Please note that all values here are machine-learned estimates of the indicated method's results, not actual calculations or measurements. Some random noise has been added.

In the estimated r²SCAN description of Ru at an interstitial site placed at the gadolinium-on-silicon(001) interface (remark: an idealized interface), the segregation energy (energy change on moving the dopant from inside the semiconductor to its most stable interface site) is -2.9 eV.
Within the estimated r²SCAN approximation, the segregation energy per dopant atom for the Fe interstitial at an interface site in the platinum/germanium(110) stack (remark: an idealized interface) takes the value about -2.3 eV.
For the interface segregation energy (referenced to the dopant inside the semiconductor, negative if the best interface site attracts it) for the erbium arsenide/germanium(110) heterointerface hosting substitutional Sb on the Ge site (remark: an idealized interface), the estimated r²SCAN value is -1.3 eV.
Note that the estimated HSE E$_b$ (energy released on pairing) for neutral defects for a pair made of In-site Mo and interstitial Pd ($\mathrm{Mo_{In}}$–$\mathrm{Pd_{i}}$) in bixbyite indium(III) oxide is 0.63 eV.
For a system consisting of the C_Si substitutional defect at the interface of ScGa3 on silicon(110) (remark: an idealized interface), the estimated r²SCAN segregation energy (final minus initial energy as the dopant leaves the semiconductor interior for the best interface site) is about -0.81 eV.
Our estimated r²SCAN estimate of the impurity-modified work of separation for gallium oxide (100) (β-gallia type) coated with calcium(001), with B impurities at 9.1e14 cm⁻² at the boundary (remark: not checked against measurements) is about 1.27 J/m^2.
The estimated HSE result for the binding energy (positive if they attract) (between neutral defects) of the H-Te pair (H_{Ge}–Te_{Ge}) in Ge (germanium) is 2.2 eV.
Going by estimated r²SCAN, the segregation energy per atom (most stable interface position minus a position inside the semiconductor) for Pd at an interstitial site at the interface that silicon(110) forms with PdCu3 (remark: an idealized interface) should be -1.91 eV.
The work of separation (relaxed separated slabs minus the joined interface, per unit area, with the impurity on its preferred side) for a film of zinc(0001) on Ti-terminated Mn5Si3-type pentatitanium trisilicide (10-11) with O at a dose of 9.8e14 cm^-2 at the interface (remark: this method has passed no lab check, and failed one on pairs that react), according to estimated r2SCAN+rVV10, is 0.78 J/m^2.
The estimated r²SCAN work of separation (relaxed, with the impurity staying on whichever surface gives the lower energy) for a layer of cobalt aluminide (110) on a substrate of titanium dioxide (101) (rutile type) with an amount of O equivalent to 0.44 ML sandwiched between them (remark: not checked against measurements) is 1.0 J/m^2.
Note on a defect pair of an interstitial Pt atom and an interstitial Mn atom (Pt_i–Mn_i) in rhombohedral LaAlO3 (R-3c): binding energy (positive if they attract) (between neutral defects) with estimated HSE is 0.7 eV.
Result for Nb at an interstitial site where lanthanum hexaboride (relaxed from COD 2104747) meets silicon(111) (remark: an idealized interface), estimated r²SCAN level, segregation energy (dopant energy at the best interface site minus that inside the semiconductor): about -1.2 eV.
In this work, the energy of segregation (dopant at the optimal interface site minus dopant in the semiconductor) for ScPt3 on silicon(111) with an interstitial Mn atom at the interface (remark: an idealized interface) at the estimated r²SCAN level is -1.6 eV.
The estimated r2SCAN+rVV10 value of the relaxed adhesion energy (work per area to split the interface, minimized over which surface keeps the impurity) for monoclinic tungsten trioxide-type tungsten trioxide (010) coated with copper(111), with a sheet density of 9.0e14 F atoms per cm² at the boundary (remark: this method failed a lab check: a work of adhesion's change between two substrates) is about 0.72 J/m^2.
[estimated HSE] The binding energy (positive if they attract) (between neutral defects) for an O<sub>i</sub>-Na<sub>Ge</sub> pair in α-germanium is 1.7 eV.
If estimated HSE is used for Ge-site Y complexed with Si-site Zn in zincblende Si0.5Ge0.5 (No. 216, ordered alloy phase), the resulting binding energy (positive if they attract) (between neutral defects) is 1.5 eV.
Note that the estimated r²SCAN work of separation after relaxation for gold(111)/ζ-Fe2N-type ditungsten carbide (111) with 6.1e14 C atoms per square centimetre between film and substrate (remark: not checked against measurements) is about 1.4 J/m^2.
At the estimated HSE level, the binding energy (neutral defects, positive = bound) for the Hf interstitial paired with Ag at the La position in hexagonal lanthanum sesquioxide is 6.47 eV.
